Estimates, from a fitted model

Table. ML-estimated volume per atom [Å³].
P6322 TlSmCrF6 15.9
Be3Rb3CCl3O4 19.2
Fe2DyP3 14.6
CoP2H7NBr2O2 13.4
Fd-3 CoNa3C2BrO6 13.6
YCrTe3 27
Na2K5B7O14 12.8
SeI2O 31
Ir3HgK4O 26
NiSnTe4Tl2 30
InCo3C 11.2
V3AlO9 14.0
FeK2C5N6S 18.5
P63/mmc Ba6Na2Si0.16V1.84Ru2O17 14.8
Im-3 Al12Ca4Gd 21
Li4AsH 13.1
C2/c InCu(SO4)2 12.2
Ce0.2Nd0.8FeS2O 18.0
BN3O12Sr3 12.9
MnHS2 16.7
Zn13Er 15.7
YAsH2O5 10.8
PrRbSe2O8 15.4
Pca21 CaH6ClC4O2 10.7